Learned estimates of DFT results

When In3 O16 P4 Y1 (I41/amd) is calculated with ML-r²SCAN, the second-order elastic constant C12 is 68 GPa.
When Si16Ir3Pt8Rh (R-3m) is calculated with ML-r²SCAN, the second-order elastic constant C12 is 155 GPa.